Machine-learning estimates, not calculations

compound & functional & ideal work of separation (W$_{sep}$) [J/m2] \\
\hline
fcc aluminum (100) covered by monoclinic tantalum diarsenide (10$\bar{1}$) & estimated r2SCAN+rVV10 & 1.48 \\
bcc lithium (110) covered by delafossite PtCoO$_2$ (0001) & estimated r2SCAN+rVV10 & 5.03 \\